Estimates from a network trained on simulations for possibly hypothetical materials:

Q: What does ML-HSE06 hybrid DFT give for O4SeSrZr2 (Pm-3m)?
A: The predicted electronic band gap is 2.63 eV.

Task: estimate the ML-r2SCAN meta-GGA result for YHf2Mg2Rh3 (P-3m1).
Answer: predicted electronic band gap 0.00 eV

Task: estimate the ML-r2SCAN meta-GGA result for LiPd (Pnma).
Answer: plasma energy 4.90 eV

Task: estimate the ML-r2SCAN meta-GGA result for Mo3Sr on amorphous ZrO2 with 4.5 O/nm² between them (remark: a learned potential made the glass).
Answer: rigid work of separation 3.00 J/m^2

Q: What does ML-r2SCAN meta-GGA give for AlAu4In4Sc3 (P63/mmc)?
A: The room-temperature resistivity is 35.1 micro-ohm cm.

Q: What does ML-r2SCAN meta-GGA give for strontium orthostannate (I4/mmm)?
A: The E_form is -2.65 eV atom⁻¹.

Q: What does ML-HSE06+SOC give for the junction between InxAl1−xP (x = 0.6875) and Si1−xGex (x = 0.59375) grown on Si(001) (remark: this method failed a lab check)?
A: The E_c(Si0.40625Ge0.59375) - E_c(In0.6875Al0.3125P) is -0.12 eV.

Task: estimate the ML-r2SCAN+rVV10 with HSE06 band edges result for a ScAl3(111)/HfS2(0001) stack (remark: this method failed a lab check).
Answer: n-type Schottky barrier 0.23 eV

Task: estimate the ML-r2SCAN meta-GGA result for potassium fluoride (103) (P4/nmm).
Answer: γ_surf 0.31 J/m^2

Task: estimate the ML-r2SCAN meta-GGA result for La3CoGaS7 (P63).
Answer: compression modulus 59 GPa

Task: estimate the ML-r2SCAN+rVV10 result for InNO2Zn2 (Imm2).
Answer: predicted electronic band gap 0.37 eV

Q: What does ML-r2SCAN meta-GGA give for Y2V4Mg3C3 (C2/c)?
A: The plasma energy is 1.85 eV.

Task: estimate the ML-r2SCAN+rVV10 with HSE06 band edges result for a PdSi(011)/NiO(100) stack (remark: this method failed a lab check).
Answer: n-type Schottky barrier 2.25 eV

Q: What does ML-HSE06 hybrid DFT give for N4Ti3W (C2/c)?
A: The predicted electronic band gap is 0.00 eV.

Task: estimate the ML-r2SCAN+rVV10, quasi-harmonic to first order result for CuGa5Ir2Ta2Th3 (P63/mmc).
Answer: r²SCAN orientation-averaged coefficient of linear thermal expansion at 300 K 8.7 ×10⁻⁶ K⁻¹

Q: What does ML-r2SCAN meta-GGA give for Ge(IO3)2 (P21) (remark: without LO-TO splitting)?
A: The top zone-centre optical mode is 821 cm⁻¹.

Q: What does ML-HSE06 hybrid DFT give for a-As16Se69Si15 (remark: a learned potential made the glass)?
A: The predicted electronic gap not counting tail states is 2.51 eV.

Q: What does ML-r2SCAN meta-GGA give for CuLa3O5 (P1)?
A: The predicted electronic band gap is 2.41 eV.

Task: estimate the ML-r2SCAN meta-GGA result for B4Co8ScSn8Y3 (P4/mmm).
Answer: elastic shear modulus 71 GPa

Task: estimate the ML-r2SCAN+rVV10 result for an AlF3(01-12)/ScNbO4(110) junction, coincidence cell 4 (remark: this method failed a lab check).
Answer: work of separation 1.18 J/m^2

Q: What does ML-r2SCAN with HSE06 band edges give for Mg vacancy in MgHgS2 (P-4m2) (in the growth that favours it most) (remark: further charges may be stable)?
A: The ΔH_f (E_F = E_VBM + E_g/2) is 1.91 eV.

Q: What does ML-r2SCAN+rVV10 give for 1L SnSe/NiAl(110)?
A: The unrelaxed W_sep is 1.24 J/m^2.

Q: What does ML-DD-RSH-CAM give for a substitutional fluorine impurity at the oxygen site in Na2O8P2Si (P-3) (remark: further charges may be stable)?
A: The trap level E_t − E_v (+/0) is 6.95 eV.

Task: estimate the ML-r2SCAN+U result for Ba3CaCo2O6 (Pnma).
Answer: elastic shear modulus 35.7 GPa

Q: What does ML-r2SCAN meta-GGA give for the (211) surface of SnIn2 (P4/mmm)?
A: The work function is 4.03 eV.

Q: What does ML-HSE06 hybrid DFT give for a substitutional phosphorus impurity at the oxygen site in lithium niobite (P63/mmc) (remark: further charges may be stable)?
A: The trap level E_t − E_v (0/-) is 0.47 eV.

Q: What does ML-r2SCAN meta-GGA give for a neutral vacant strontium site in Ge2NiSr (Cmcm) (strontium-rich environment)?
A: The E_f is 3.60 eV.

Q: What does ML-HSE06 hybrid DFT give for Ba2Ge3O8 (P63mc)?
A: The high-frequency dielectric constant is 3.33.

Task: estimate the ML-r2SCAN meta-GGA result for Co3CuZr8 (C222).
Answer: compression modulus 110 GPa

Task: estimate the ML-r2SCAN meta-GGA result for amorphous HfO2 with a crystalline Ta3TiN4 metal gate, interfacial oxygen 2 nm⁻² (remark: a learned potential made the glass; this method failed a lab check).
Answer: effective workfunction Φ_eff 4.18 eV

Q: What does ML-r2SCAN+rVV10 give for FrLiS (Cmcm)?
A: The hole eff. mass is 1.44 m_0.

Q: What does ML-r2SCAN meta-GGA give for the (001) surface of LaIrGeN (P4/nmm)?
A: The γ_surf is 1.07 J/m^2.